These notes report only estimates from a machine-learned model of what the named methods would give, not calculations or measurements. Some random noise has been added.

Within surrogate r2SCAN+rVV10, the relaxed work of adhesion for a film of Rh(111) on MoN(10-11) (δ-MoN structure) with F impurities at 1.2e15 cm⁻² at the interface (remark: this method has passed no lab check, and failed one on pairs that react) comes to 1.2 J/m2.
Result for Nb(110) on corundum-type Al2O3(11-20) with S at a coverage of 0.80 ML trapped beneath the film (remark: not checked against measurements), surrogate r2SCAN level, relaxed adhesion energy (work per area to split the interface, minimized over which surface keeps the impurity): 0.1 J/m².
This section concerns the Pt(001)/fluorite-type SrF2(111) boundary decorated with 2.6 O atoms per square nanometre (remark: this method failed a lab check: a work of adhesion's change between two substrates), whose interfacial work of separation in surrogate r2SCAN+rVV10 is 0.52 J/m².
The short answer is that the surrogate r2SCAN+rVV10 work of separation (relaxed, with the impurity staying on whichever surface gives the lower energy) for rutile-type IrO2(100) coated with CuPd(110), with a sheet density of 5.9e14 O atoms per cm² at the boundary (remark: this method has passed no lab check, and failed one on pairs that react) is 2.2 J/m².
Estimated impurity-modified work of separation for the Sn(100)/Si-ended Ti3SiC2(0001) (312 MAX structure) interface with F at a coverage of 0.60 ML (remark: this method has passed no lab check, and failed one on pairs that react) (surrogate r2SCAN+rVV10): 0.94 J/m².
Question: For an interface holding C impurities at 7.2e14 cm⁻² between Pt(001) and wurtzite-type ZnO(10-10) (remark: this method failed a lab check: a work of adhesion's change between two substrates), what is the film-substrate work of separation (including relaxation, with the impurity remaining on the surface where it is more stable) in surrogate r2SCAN+rVV10? Answer: 1.7 J/m2.
[surrogate r2SCAN] The relaxed work of separation (impurity left on the energetically preferred surface) for an interface holding 13.5 atoms/nm² of S between Tl(0001) and ZrO2(-111) (baddeleyite structure) (remark: not checked against measurements) is 0.0 J/m².
For the Cu(111)-on-corundum-type In2O3(0001) interface carrying P at a dose of 3.8e14 cm^-2 (remark: not checked against measurements), we find the surrogate r2SCAN interfacial work of separation to be 1.30 J/m².
Density functional theory with surrogate r2SCAN+rVV10 puts the relaxed separation work for Ba(110) on Zr-ended aluminium diboride-type ZrB2(0001) with O at an areal density of 7.7 nm^-2 trapped beneath the film (remark: this method has passed no lab check, and failed one on pairs that react) at 1.6 J/m2.
The table lists the surrogate r2SCAN interfacial work of separation for Ni(001) in contact with Mg-ended cubic perovskite-type KMgF3(001) across an interface containing C at 0.69 monolayer coverage (remark: not checked against measurements) as 0.2 J/m2.
For a film of Ta(110) on tetragonal zirconia-type HfO2(101) with 13.4 atoms of H per square nanometre at the interface (remark: this method failed a lab check: a work of adhesion's change between two substrates), we find the surrogate r2SCAN+rVV10 relaxed interfacial work of separation to be about 0.71 J/m².
The relaxed separation work (lower of the values for leaving the impurity on the film or on the substrate) for LiNbO3(11-20) (lithium niobate structure) coated with Pt(001), with 3/4 ML of O at the boundary (remark: not checked against measurements), according to surrogate r2SCAN, is about 0.27 J/m2.
If surrogate r2SCAN+rVV10 is used for rock salt-type ScN(001) covered first with H at a coverage of 0.40 ML and then with Ti(0001) (remark: this method failed its lab check), the resulting relaxed work of separation is 3.0 J/m2.
